Learned estimates of DFT results

Calculations on MoIr on GaAs(001) with ML-r2SCAN with HSE06 band edges (remark: this method failed a lab check) yield an n-type Schottky barrier height of 0.64 eV.